Estimates from a network trained on simulations for possibly hypothetical materials:

ML-DFT (r2SCAN) run on Ca23PtNb4O32 (Cm) finished: formation enthalpy = -3.1 eV per atom
ML-DFT (r2SCAN) run on Fe2ICl5 (Fdd2) finished: shear modulus = 6 GPa
ML-r²SCAN+rVV10 with HSE06 band edges run on Ru(0001) on a BaSO4(001) substrate finished: Schottky barrier Φ_n = 4.0 eV
ML-DFT (r2SCAN) run on KH2PO4 (monopotassium phosphate) (P2/c), (11-1) facet, from the bulk band edges finished: VBM depth below vacuum = 7.2 eV
ML-DD-RSH-CAM with spin-orbit coupling run on Ca4SbI5 (C2/m) finished: estimated electronic band gap = 2.6 eV
ML-HSE06 + SOC run on AlP0.5625Sb0.4375/MgS0.125Se0.875 on InP(001) (remark: this method failed a lab check) finished: CBM of the second layer relative to the first layer = 0.2 eV
ML-r²SCAN+rVV10 run on SrTe2As2 (R-3), Te–Sr exchange defect, charge: 0 finished: defect formation energy E_form of a closely spaced antisite pair = 2.4 eV
ML-r²SCAN+rVV10 run on As2P2IrOsO10 (P1) finished: estimated electronic band gap = 0.5 eV
ML-DFT (r2SCAN) run on BiRhO3 (R3m), temperature: 300 finished: lattice contribution to the thermal conductivity at 300 K (directional average, single isotope per element, r2SCAN + BTE) = 12 W/mK
ML-r²SCAN with HSE06's shift run on amorphous 46.1ZnO-32.5SiO2-16.8TiO2-4.7Al2O3 (mol%) (remark: a learned potential made the glass; this method failed a lab check) finished: estimated optical band gap (Tauc) = 4.4 eV
ML-r²SCAN+rVV10 run on Sb2Si3S9 (P6_3/m) (remark: without LO-TO splitting) finished: ω_max(Γ) = 616 cm^-1
ML-DFT (r2SCAN) run on Mg6Co2RuW4C11 (Pm-3m) finished: intraband plasma frequency = 2.8 eV
ML-DFT (r2SCAN) run on MgTiNb2Te2P3(110) surface (P4/mmm) finished: E_vac − E_F = 4.6 eV
ML-DFT (r2SCAN) run on amorphous Ti51Hf16Nb26Al7 alloy (remark: a learned potential made the glass) finished: density ρ = 7.2 g/cm³
ML-r²SCAN+rVV10 run on Rb2CoPd2S4 (Fmmm) (remark: without LO-TO splitting) finished: ω_max(Γ) = 365 cm^-1
ML-DFT (r2SCAN) run on BaSr3Pd(310) surface (Cmc2_1) finished: ΔE_CO* (r2SCAN) = -1.5 eV
an ML model of a dielectric-dependent hybrid + SOC run on BaTi0.5Hf0.5O3/Sr0.5Ba0.5ZrO3, pseudomorphic on KTaO3(001) (remark: this method failed a lab check) finished: VBM of the first layer relative to the second layer = 0.3 eV
ML-DFT (r2SCAN) run on Si16Sn3P2Se8S3 (P1) finished: estimated electronic band gap = 0.9 eV
ML-hybrid DFT (HSE06) run on ZnAl2Se4 (zinc aluminum selenide) (Pm) finished: electronic part of the relative permittivity (ε_el) = 5.6
ML-DFT (r2SCAN) run on Sr8Te3Pt3AuSe (P-1) finished: estimated electronic band gap = 0.0 eV
ML-r²SCAN+U run on (NH4)2VOF4·H2O (P2_1/c) (remark: without LO-TO splitting) finished: ω_max(Γ) = 3627 cm^-1
ML-r²SCAN+rVV10 run on film of tetragonal AgAuF4(112) on cuprite Cu2O(110) (remark: this method failed a lab check) finished: ideal work of separation (W_sep) = 1.4 J m-2
ML-DFT (r2SCAN) run on a-Co36B64 (remark: a learned potential made the glass; the modulus is about 15% above a fully relaxed glass's) finished: elastic modulus = 233 GPa
ML-DFT (r2SCAN) run on Li13Ti15Ni135 (Cmmm) finished: bulk modulus = 186 GPa